Surrogate-model predictions

{"compound": "Hf2S(0001) on top of MoN(10-10)", "method": "surrogate r2SCAN+rVV10", "work of separation [J/m²]": 4.68}
{"compound": "Co2MnSi(110) on top of Li2Te(110)", "method": "surrogate r2SCAN+rVV10", "remark": "this method failed a lab check: work of separation", "work of separation [J/m²]": 1.02}